Estimates, from a fitted model

Columns: ML-estimated high-frequency relative permittivity; ML-estimated volume per atom [Å³/atom]
Ba<sub>3</sub>Mn<sub>3</sub>As<sub>2</sub>PbS<sub>13</sub>: 5.7, 25.0
K6Fe2Co4Te3Se8: 6.2, 27.3
RbSb<sub>3</sub>: 12.2, 39.2
CaMg<sub>2</sub>Al<sub>2</sub>N<sub>4</sub>: 4.54, 11.81
K<sub>9</sub>AsP<sub>4</sub>: 5.6, 32.0
Sc3TlF10: 2.51, 13.93
ZrZnTe<sub>3</sub>: 12.1, 29.3
Ba<sub>2</sub>Y<sub>4</sub>Sc<sub>2</sub>Cu<sub>2</sub>O<sub>13</sub>: 4.29, 13.24
La2Si0.06Sn0.94S5: 8.1, 22.7
Ba2Co2Al12O22: 2.84, 12.38
GeRhP: 20.5, 15.24
NaCdSb: 12.8, 27.0
ZnAs<sub>3</sub>: 14.3, 22.1
Pb<sub>1.83</sub>Mg<sub>0.3</sub>Nb<sub>1.7</sub>O<sub>6.39</sub>: 5.7, 13.92
Ba<sub>3</sub>CuAs<sub>8</sub>O<sub>24</sub>: 3.04, 14.15
IO: 5.1, 23.6
Dy3HCl10: 3.36, 24.0
Ag2SiP2: 12.9, 18.11
Gd<sub>0.02</sub>Bi<sub>0.98</sub>SbTeSe<sub>2</sub>: 30.5, 29.3
BiPTeSe<sub>2</sub>: 15.8, 27.9
Cd<sub>0.96</sub>Zn<sub>0.04</sub>As<sub>2</sub>: 11.2, 25.1
Al<sub>0.7</sub>In<sub>0.3</sub>N: 4.68, 11.74
CaRe<sub>2</sub>N<sub>2</sub>Cl<sub>4</sub>: 5.0, 20.3
Be<sub>3</sub>Li<sub>0.1</sub>P<sub>1.9</sub>: 8.4, 12.78
CoCl3: 4.42, 21.5
LiCdAsS4: 5.1, 22.8
Y2ZnO4: 3.61, 14.17
EuH<sub>7</sub>P: 4.46, 10.98
Bi0.06Y0.94VO4: 4.02, 13.43
Mg<sub>2.84</sub>Y<sub>0.16</sub>P<sub>2</sub>: 7.5, 21.0
Sm3TlH10: 6.2, 11.86
Sr<sub>0.9</sub>Cu<sub>0.1</sub>O: 3.65, 16.50